ML-r2SCAN meta-GGA gives La3ScCrPt3 (space group P-3m1) a volume magnetization μ_0M of 0.01 T. ML-r2SCAN meta-GGA gives cubic TiLa3 (space group Pm-3m) a bare conduction-electron plasma energy E_p of 3.5 eV. ML-r2SCAN+rVV10 shifted to the HSE06 gap gives tetragonal BeCdTe2 (space group I-42d) a direct-transition absorption coefficient α(589 nm) of 0 per μm. ML-r2SCAN+rVV10 predicts that rhombohedral NiCa3Br8 (space group R-3m) (T = 300 K) has a percentage share of four-phonon interactions in the scattering of heat-conducting phonons of 13. ML-r2SCAN+rVV10 gives tetragonal Be2Ac3SiSb3Se13 (space group I41/a) an upper limit of the phonon spectrum of 526 1/cm. ML-r2SCAN+rVV10 gives Ag(001) on Pd2Si(11−21) (remark: this method failed a lab check) a work of adhesion (lesser of the work of separation and twice the metal surface energy) of 2.3 J m⁻². ML-r2SCAN shifted to the HSE06 gap gives rhombohedral AmLi8O6 (space group R-3) an estimated E_onset − E_g of 0.14 eV. ML-r2SCAN meta-GGA gives tetragonal CdZn4S5 (space group I-4m2) a max. piezo charge constant d (shear mode) of 5 pC/N.